These calculated values have been blurred a little, so none is exact.

The segregation energy (from the interior of Si) for interstitial copper at the interface of Si$_{0.5}$Ge$_{0.5}$ grown on (111)-oriented silicon (0.65×10¹⁴/cm²) (remark: another sort of site lies lower; the alloy is an ordered stand-in), according to approximate r2SCAN, is 0.0 eV.
The segregation energy (from the interior of Ge) that approximate r2SCAN assigns to Br as an interstitial at the interface of Si0.5Ge0.5 on Ge(001) (1.55×10¹⁴ per cm²) (remark: the alloy is an ordered stand-in) is about -0.12 eV.
For O in place of As at the interface of In0.25Ga0.75As on GaAs(001) (0.78×10¹⁴ per cm²), the segregation energy (from the interior of GaAs) at the approximate r2SCAN level of theory is -0.45 eV.
Checked the approximate HSE06 segregation energy (from the interior of GaN) for In_Al or In_Ga at the AlN/GaN(0001) interface (2.85×10¹⁴/cm²) and got about -0.14 eV.
[approximate r2SCAN] The segregation energy (from the interior of Si0.25Ge0.75) for Sb in place of Ge or Si at the interface of Ge on Si0.25Ge0.75(001) (1.59×10¹⁴ per cm²) (remark: the alloy is an ordered stand-in) is about 0.0 eV.
For Zn_Al or Zn_Ga at the Al$_{0.25}$Ga$_{0.75}$As/GaAs(001) interface (1.56×10¹⁴/cm²), approximate HSE06 gives the segregation energy (from the interior of Al0.25Ga0.75As) as about -0.06 eV.
At the approximate HSE06 level, the segregation energy (from the interior of In0.5Ga0.5P) for Al_Ga or Al_In at the In$_{0.5}$Ga$_{0.5}$P/GaAs(001) interface (1.56×10¹⁴/cm²) is about 0.06 eV.
Modelling Zn_Al or Zn_In at the In$_{0.5}$Al$_{0.5}$As/InP(001) interface (1.43×10¹⁴/cm²) with approximate r2SCAN, one finds that the segregation energy (from the interior of InP) is 0.0 eV.
